Surrogate-model predictions

crystal  theory  remark  work of separation [J/m²]
film of GaF3(01-12) on AgYTe2(001)  estimated r2SCAN+rVV10  -  1.12
film of AlB2(0001) on TlErS2(0001)  estimated r2SCAN+rVV10  this method failed a lab check: work of separation  0.36
film of Ag2O3(010) on PbS(110)  estimated r2SCAN+rVV10  -  1.49
film of SmRh(111) on Pt(111)  estimated r2SCAN+rVV10  -  3.91